Estimated by a model fitted to DFT

{"compound": "PrCd(110) on a CaGeN2(110) substrate", "method": "estimated r2SCAN+rVV10", "remark": "this method failed a lab check: work of separation", "interface separation energy [J m-2]": 2.09}
{"compound": "MgH2(100) on an AgBr(100) substrate", "method": "estimated r2SCAN+rVV10", "interface separation energy [J m-2]": 0.43}
{"compound": "CrB(111) on an Ir(100) substrate", "method": "estimated r2SCAN+rVV10", "interface separation energy [J m-2]": 5.44}
{"compound": "Cu(111) on a Ba5Sb4(201) substrate", "method": "estimated r2SCAN+rVV10", "remark": "this method failed a lab check: work of separation", "interface separation energy [J m-2]": 1.5}
{"compound": "CaAg(001) on a Nd(0001) substrate", "method": "estimated r2SCAN+rVV10", "interface separation energy [J m-2]": 1.45}
{"compound": "YP(100) on a MgGeP2(110) substrate", "method": "estimated r2SCAN+rVV10", "remark": "this method failed a lab check: work of separation", "interface separation energy [J m-2]": 0.94}
{"compound": "ZrTe(10-10) on a CuInTe2(110) substrate", "method": "estimated r2SCAN+rVV10", "remark": "this method failed a lab check: work of separation", "interface separation energy [J m-2]": 0.24}
{"compound": "Zr5Al3C(0001) on a Ru2Si(100) substrate", "method": "estimated r2SCAN+rVV10", "interface separation energy [J m-2]": 4.79}
{"compound": "interface between Sc(0001) and Ti2N(110) (anti-rutile type)", "method": "estimated r2SCAN+rVV10", "remark": "this method has passed no lab check, and failed one on pairs that react", "work of interfacial separation per unit area [J m-2]": 2.77}
{"compound": "interface between Ga(010) and TaSi2(11−21) (C40 type)", "method": "estimated r2SCAN+rVV10", "remark": "this method has passed no lab check, and failed one on pairs that react", "work of interfacial separation per unit area [J m-2]": 2.2}
{"compound": "Cd(10-11) on a cubic SrZrO3(110) substrate", "method": "estimated r2SCAN+rVV10", "remark": "this method failed a lab check: work of separation", "interface separation energy [J m-2]": 0.71}
{"compound": "SnO(001) on a SrCuAs(10-10) substrate", "method": "estimated r2SCAN+rVV10", "interface separation energy [J m-2]": 0.6}
{"compound": "Li2Se(111) on a CaMoO4(001) substrate", "method": "estimated r2SCAN+rVV10", "interface separation energy [J m-2]": 0.61}
{"compound": "WB(001) on a tetragonal MoO2(001) substrate", "method": "estimated r2SCAN+rVV10", "interface separation energy [J m-2]": 2.14}
{"compound": "ZrS(001) on an Yb(100) substrate", "method": "estimated r2SCAN+rVV10", "interface separation energy [J m-2]": 1.09}
{"compound": "I4/mmm WSi2(001) on R-3m Bi2Te2Se(0001)", "method": "estimated r2SCAN+rVV10", "remark": "this method failed a lab check: work of separation", "interface separation energy [J m-2]": 0.52}
{"compound": "P-3m1 MgAl2C2(10-11) on P-3m1 La2O2S(01-11)", "method": "estimated r2SCAN+rVV10", "interface separation energy [J m-2]": 1.06}
{"compound": "Fm-3m VH2(110) on C2/c LaNbO4(110)", "method": "estimated r2SCAN+rVV10", "remark": "this method failed a lab check: work of separation", "interface separation energy [J m-2]": 1.14}
{"compound": "HfIr3(100) on a LiCl(100) substrate", "method": "estimated r2SCAN+rVV10", "remark": "this method failed a lab check: work of separation", "interface separation energy [J m-2]": 0.7}
{"compound": "Sb(0001) on Ta-ended TaN(10−12) (tungsten carbide structure)", "method": "estimated r2SCAN+rVV10", "remark": "this method has passed no lab check, and failed one on pairs that react", "work of interfacial separation per unit area [J m-2]": 2.43}
{"compound": "Pm-3m RuAl(100) on Ima2 Ba2In2O5(100)", "method": "estimated r2SCAN+rVV10", "remark": "this method failed a lab check: work of separation", "interface separation energy [J m-2]": 3.12}
{"compound": "interface between Ca(111) and C(0001) (graphite structure)", "method": "estimated r2SCAN+rVV10", "remark": "this method failed its lab check", "work of interfacial separation per unit area [J m-2]": 0.73}
{"compound": "ThNiSn(110) on a Bi2In4S9(001) substrate", "method": "estimated r2SCAN+rVV10", "interface separation energy [J m-2]": 1.81}
{"compound": "Pmn21 TaIrTe4(001) on P6/mmm LaCu2(10-10)", "method": "estimated r2SCAN+rVV10", "interface separation energy [J m-2]": 1.33}